ML-r2SCAN predicts that Ba$_2$Ca$_2$Y$_{12}$ZrNi$_5$ in Cm has a lowest plasma frequency of 1.11 eV.

ML-r2SCAN predicts that Y$_2$CoGe$_3$ in Pmm2 has a lowest plasma frequency of 2.19 eV.

ML-r2SCAN predicts that Hf$_9$AlIn$_2$Ga in P2/m has a lowest plasma frequency of 2.28 eV.

ML-r2SCAN predicts that Si$_2$Ru$_3$Te in P4/mmm has a lowest plasma frequency of 2.48 eV.

ML-r2SCAN predicts that dicobalt silicide (Co$_2$Si) in Pbcm has a lowest plasma frequency of 2.02 eV.

ML-r2SCAN gives Ca$_2$PdPt$_3$Fe$_4$ in Cm a lowest plasma frequency of 2.97 eV.

ML-r2SCAN gives ordered Ni$_3$Sn$_{0.5}$Ge$_{0.5}$Hg$_3$F$_{12}$ in P4/mmm a lowest plasma frequency of 0.52 eV.

ML-r2SCAN predicts that La$_{15}$In$_4$Sn in P4/mmm has a lowest plasma frequency of 2.86 eV.

ML-r2SCAN predicts that Zr$_4$AlPd in Ama2 has a lowest plasma frequency of 1.83 eV.

ML-r2SCAN gives ZrTa$_2$Be$_6$ in Pbam a lowest plasma frequency of 2.49 eV.

ML-r2SCAN gives ReCoB in Pnma a lowest plasma frequency of 2.42 eV.

ML-r2SCAN+rVV10 predicts that La$_4$TaSbS$_2$ in P2/m has a lowest plasma frequency of 1.87 eV.

ML-r2SCAN gives VRh$_4$Zn$_3$ in R-3m a lowest plasma frequency of 2.88 eV.

ML-r2SCAN gives Al4RhGa3 in P4/mmm a lowest plasma frequency of 5.96 eV.

ML-r2SCAN predicts that GeAg$_8$ in Immm has a lowest plasma frequency of 5.78 eV.

ML-r2SCAN gives Zn$_2$VB$_2$ in P4/mnc a lowest plasma frequency of 2.02 eV.